| crystal | symmetry | functional | vibrational Helmholtz free energy at 600 K [meV per atom] |
|---|---|---|---|
| ZnMg2O3 | Cc | ML-r²SCAN | -30 |
| Hf2KVC6N6 | P2_1/c | ML-r²SCAN | -21 |